Ta4Nb5V in P4/mmm by ML-r2SCAN meta-GGA => elastic constant (C66) 41.7 GPa
S1 Sb3 Sc4 in Pmm2, #25 by ML-r2SCAN meta-GGA => elastic constant (C66) 56.9 GPa
MgMn3O9 (magnesium manganese oxide) in C2/c, #15 by ML-r2SCAN meta-GGA => elastic constant (C66) 42.0 GPa
Fe1 O8 P2 Pb1 in P-1, #2 by ML-r²SCAN+U => elastic constant (C66) 32.7 GPa
C24H28Cr2 in P-1 by ML-r²SCAN+rVV10 => elastic constant (C66) 9.7 GPa
NbSbF10 in P-1 by ML-r²SCAN+rVV10 => elastic constant (C66) 8.6 GPa
Ag1 Bi2 Sr1 Te7 Tm1 Zn1 in P-1, #2 by ML-r²SCAN+rVV10 => elastic constant (C66) 19.0 GPa
ScIrCl in Imma by ML-r2SCAN meta-GGA => elastic constant (C66) 33.6 GPa
intermetallic Al2AgPt2Ga2 in C2/m, #12 by ML-r2SCAN meta-GGA => elastic constant (C66) 54.3 GPa
La2AuTi2 in P4/mbm by ML-r2SCAN meta-GGA => elastic constant (C66) 26.3 GPa
ZrIn3Bi3Te (zirconium indium bismuth telluride) in P1, #1 by ML-r2SCAN meta-GGA => elastic constant (C66) 19.3 GPa
Sc2Ti6WN9 (scandium titanium tungsten nitride) in P1, #1 by ML-r2SCAN meta-GGA => elastic constant (C66) 182.4 GPa
LaIr2Si (lanthanum iridium silicide) in I4_1/amd, #141 by ML-r2SCAN meta-GGA => elastic constant (C66) 76.0 GPa
intermetallic Y2GaCu3 in C2/c, #15 by ML-r2SCAN meta-GGA => elastic constant (C66) 35.9 GPa
LiMnGaSe3 (lithium manganese gallium selenide) in Cm, #8 by ML-r2SCAN meta-GGA => elastic constant (C66) 11.2 GPa
Fe4BSb2 in I4/mcm by ML-r²SCAN+rVV10 => elastic constant (C66) 45.8 GPa
Hf2(PO4)2(SO4) in Cc by ML-r2SCAN meta-GGA => elastic constant (C66) 35.6 GPa
NbNiMgSe in Pmmm by ML-r2SCAN meta-GGA => elastic constant (C66) 50.9 GPa
Sc2ZrSnP (scandium zirconium tin phosphide) in P4/mmm, #123 by ML-r2SCAN meta-GGA => elastic constant (C66) 45.9 GPa
intermetallic Ta4CrNi in P4/mmm, #123 by ML-r2SCAN meta-GGA => elastic constant (C66) 68.7 GPa
Be1 F1 O4 P1 Sr1 in Cc, #9 by ML-r2SCAN meta-GGA => elastic constant (C66) 49.8 GPa
NbPt5Ge (niobium platinum germanide) in P4/mmm, #123 by ML-r2SCAN meta-GGA => elastic constant (C66) 111.3 GPa
Eu1 O5 Te1 Y1 in I4/m, #87 by ML-r2SCAN meta-GGA => elastic constant (C66) 41.4 GPa
As1 Ca2 Mn3 O11 Si3 in P-1, #2 by ML-r2SCAN meta-GGA => elastic constant (C66) 42.9 GPa
AgHg2AlS4 (silver mercury aluminum sulfide) in I-42m, #121 by ML-r2SCAN meta-GGA => elastic constant (C66) 24.5 GPa
As13 O18 Sr1 in P-1, #2 by ML-r²SCAN+U => elastic constant (C66) 13.1 GPa
Bi1 Ge4 H8 N21 Sr6 in C2/m, #12 by ML-r2SCAN meta-GGA => elastic constant (C66) 33.8 GPa
C6ZnIn in P4/mmm by ML-r2SCAN meta-GGA => elastic constant (C66) 91.2 GPa
Sm2Co5B2 (samarium cobalt boride) in P-4m2, #115 by ML-r2SCAN meta-GGA => elastic constant (C66) 72.6 GPa
SrLa2SnN (strontium lanthanum tin nitride) in I4/mmm, #139 by ML-r²SCAN+rVV10 => elastic constant (C66) 44.5 GPa
intermetallic MgPd3Ga2 in P4/nmm, #129 by ML-r2SCAN meta-GGA => elastic constant (C66) 56.1 GPa
Sr2Y2O5 in P4/mmm by ML-r2SCAN meta-GGA => elastic constant (C66) 71.7 GPa